Estimated by a model fitted to DFT

Calculations on migration of the Ge interstitial in zinc-blende ZnSe (+1 charge state) with ML-estimated r2SCAN yield a migration barrier of 0.64 eV. With surrogate HSE06, we obtain for Be in an interstitial position next to Co in an interstitial position in silicon-I a binding energy of the complex (Beᵢ× + Coᵢ× ⇌ (Beᵢ–Coᵢ)×, energy cost of separating the pair) of 0.59 eV. With surrogate HSE06, we obtain for Na on B's site next to O on N's site in h-BN (P63/mmc) a binding energy of the complex (Na_B′ + O_N• ⇌ (Na_B–O_N)×, energy cost of separating the pair) of 3.86 eV. Calculations on a substitutional As impurity at the N site next to interstitial N in wurtzite aluminum nitride (P6₃mc, no. 186) with estimated HSE06 (remark: shallow levels aren't counted) yield an E(2+/3+) - E_VBM of 0.95 eV. Calculations on migration of the Ta interstitial in 3C-silicon carbide (neutral) with surrogate r2SCAN yield a migration barrier of 1.62 eV. With estimated HSE06, we obtain for a substitutional Be impurity at the Sn site next to a Sn monovacancy in rutile tin dioxide (remark: shallow levels aren't counted) an E(1+/2+) - E_VBM of 0.1 eV. With surrogate r2SCAN, we obtain for migration of the Fe interstitial in zircon-type hafnium silicate (+2 charge state) a migration barrier of 0.55 eV. Calculations on migration of the Zr interstitial in rhombohedral lithium tantalate (+4 charge state) with ML-estimated HSE06 yield a migration barrier of 3.52 eV. With surrogate HSE06, we obtain for Al on Zr's site next to a vacancy of Zr in monoclinic ZrO2 (P21/c) (remark: shallow levels aren't counted) an E(5-/3-) - E_VBM of 2.31 eV. Calculations on a substitutional Br impurity at the O site next to a substitutional In impurity at the Zn site in B4 zinc oxide with surrogate HSE06 yield a binding energy of the complex (Br_O• + In_Zn• ⇌ (Br_O–In_Zn)••, energy cost of separating the pair) of -0.75 eV. Calculations on Ni on Zn's site next to O on Te's site in ZnTe (F-43m) with ML-predicted HSE06 yield a binding energy of the complex (Ni_Zn′′ + O_Te× ⇌ (Ni_Zn–O_Te)′′, energy cost of separating the pair) of 0.35 eV. Calculations on a substitutional Ca impurity next to a substitutional Ge impurity in carbon (C) (Fd-3m, no. 227) with ML-estimated HSE06 yield a binding energy of the complex (Ca_C′′ + Ge_C× ⇌ (Ca_C–Ge_C)′′, energy cost of separating the pair) of -1.27 eV.